Calculated results with some random noise added

crystal	symmetry	case	method	remark	result
2H-aluminum nitride	-	(Sc_Al–Ca_Al) defect complex	approximate HSE06	-	E_bind ((Ca_Al-Sc_Al)^0 formed from Ca_Al^0 + Sc_Al^0, > 0 is attractive) -0.39 eV
alpha-alumina	-	(F_O–Cl_O) defect complex	approximate HSE06	a lower state of Cl_O–F_O(+3) may be missing	E_bind (p-type limit, E_F = E_v, > 0 is attractive) 0.3 eV
germanium-I	-	(P_Ge–Al_Ge) defect complex	approximate HSE06	-	E_bind (neutral pair from neutral constituents, > 0 is attractive) 0.74 eV
β-silicon nitride	P63/m	migration of the O interstitial, doubly negative	approximate r2SCAN	-	migration energy barrier along the [0 0 1] direction 0.16 eV
C	Fd-3m	B on C's site next to Ge on C's site	approximate HSE06	-	(+1/0) defect level above the top of the valence band 0.32 eV
α-quartz silica	-	(Na_i–C_Si) defect complex	approximate HSE06	the host may rearrange around C_Si–Na_i(-1); the host may rearrange around C_Si–Na_i(-2); some electrons of C_Si–Na_i(-2) may be the host's own; C_Si–Na_i can rearrange into a lower defect	(-1/-2) defect level above the top of the valence band 7.36 eV
antiferrodistortive strontium titanate	-	(Na_Sr–La_Sr) defect complex	approximate HSE06	sensitive to the host's soft mode; the perfect host can distort, which the reference lacks	E_bind ((La_Sr-Na_Sr)^0 formed from La_Sr^+1 + Na_Sr^-1, > 0 is attractive) -0.41 eV
bixbyite indium oxide	-	(Ti_In–N_O) defect complex	approximate HSE06	-	(+3/+2) defect level above the top of the valence band 0.89 eV
monoclinic zirconia	P21/c	(Nb_Zr–Mg_Zr) defect complex	approximate HSE06	-	(-2/-3) defect level above the top of the valence band 5.27 eV
rutile germanium dioxide	P42/mnm	migration of the Ar interstitial, net charge 0	approximate HSE06	-	migration energy barrier along the [0 0 1] direction 0.02 eV
4H-silicon carbide	-	(S_C–P_Si) defect complex	approximate HSE06	-	E_bind ((P_Si-S_C)^+3 formed from P_Si^+1 + S_C^+2, > 0 is attractive) -1.43 eV
baddeleyite-type hafnium oxide	-	(v_Hf–Ti_Hf) defect complex	approximate HSE06	Ti_Hf–v_Hf(-4) may not be converged; Ti_Hf–v_Hf can rearrange into a lower defect; v_Hf(-4) may not be converged	E_bind ((Ti_Hf-v_Hf)^-4 formed from Ti_Hf^0 + v_Hf^-4, > 0 is attractive) 0.29 eV
zinc-blende ZnS	F-43m	v_S-mediated Se_S diffusion, doubly positive	approximate HSE06	-	energy barrier for three-dimensional migration 1.97 eV
zinc-blende gallium phosphide	F-43m	(H_i–Si_Ga) defect complex	approximate HSE06	-	E_bind ((Si_Ga-H_i)^+2 formed from Si_Ga^+1 + H_i^+1, > 0 is attractive) -0.91 eV
silicon-I	-	(Zn_Si–As_Si) defect complex	approximate HSE06	-	(+1/0) defect level below the bottom of the conduction band 1.19 eV
β-gallium oxide	-	(Zn_Ga–Cl_O) defect complex	approximate HSE06	-	E_bind (neutral pair from neutral constituents, > 0 is attractive) 4.3 eV